Formula  Space group  Functional  Electrical resistivity at 300 K [uOhm cm]
LaAu3Sn  Cmcm  ML-r2SCAN  53
Mg<sub>4</sub>Pd<sub>3</sub>Cu  Cccm  ML-r2SCAN  5.3
Hf<sub>2</sub>TiN<sub>2</sub>  Pnma  ML-r2SCAN  42.1
UOs2SiC  Cmcm  ML-r2SCAN  71
LuRhBi  Pnma  ML-r2SCAN  53
V4B3N  R-3m  ML-r2SCAN  29.8
Zr3P6H3Pd4Ru3  P-4m2  ML-r2SCAN  63
Li<sub>2</sub>TlBi<sub>6</sub>As<sub>3</sub>  Pmc2<sub>1</sub>  ML-PBEsol  92
Mg<sub>3</sub>Pd<sub>2</sub>Cu<sub>2</sub>  R-3m  ML-PBEsol  5.5
Ge4Ag3  I4/m  ML-PBEsol  23.2
Sr<sub>8</sub>Sn<sub>2</sub>BiN  P4/mmm  ML-r2SCAN  75
FeRh<sub>2</sub>Pt  P4/mmm  ML-r2SCAN  9.7